Estimates from a network trained on simulations for possibly hypothetical materials:

Ca4EuO(GaO3)3 (Cm) was studied in ML-r2SCAN and HSE06, where its combined IR intensity of all vibrational modes equals 12480 km/mol. Within ML-hybrid DFT (HSE06), YIrO4 (I41/amd) is found to have a magnetisation μ_0M of 0.001 T. Na2AgPS4 (Pmn2_1) was studied in ML-r2SCAN+rVV10 shifted to the HSE06 gap, where its estimated absorption onset relative to the band gap equals 0.325 eV. YMgInAl (Pmmm) was studied in ML-DFT (r2SCAN), where its bulk modulus equals 64 GPa. Within ML-r2SCAN+SOC, Li2ZrCl6 (P-31m) is found to have a r2SCAN E_g w/ SOC of 3.85 eV. Within ML-r2SCAN+rVV10, the Na(110)/LaZn5(10-10) interface is found to have a CPD of -1.19 eV. Al2PI3 (I-42d) was studied in ML-r2SCAN+rVV10, where its vibrational Helmholtz energy A_vib at 298 K equals -32 meV atom⁻¹. Within ML-r2SCAN+U+rVV10, RbFeInF6 (C2) is found to have an electron DOS mass m_de of 0.51 m_0.